Machine-learned estimates follow: all values approximate what the named method would give, and none is a calculation or measurement. Some random noise has been added.

The table lists the ML-estimated HSE06 pair stabilization energy (energy saved by combining two neutral defects into a neutral complex) for the first-neighbour pair formed by the Zn interstitial and a single Cu vacancy in Cu2O as about 3.26 eV.
For an extra Sc atom between lattice sites at the Si(001) face beneath a layer of Nb (bcc) (remark: an idealized interface), the interfacial segregation energy (energy at the preferred interface site, taking the semiconductor interior as zero) expected from ML-estimated r2SCAN is -2.0 eV.
Based on ML-estimated r2SCAN, the interfacial segregation energy (energy at the preferred interface site, taking the semiconductor interior as zero) for a single Ni interstitial at the interface between Zr5Ge3 and Si(111) (remark: an idealized interface) is estimated at about -1.4 eV.
The ML-estimated HSE06 functional places the binding energy (energy released when two neutral defects form a neutral pair) for a single S interstitial and a single Zr vacancy on neighbouring sites in monoclinic ZrO2 at 8.2 eV.
The predicted dopant segregation energy (best interface site relative to the semiconductor interior, negative if the interface is preferred) for substitutional Ge on the Si site at the interface between In and Si(110) (remark: an idealized interface), using ML-estimated r2SCAN, is -0.2 eV.
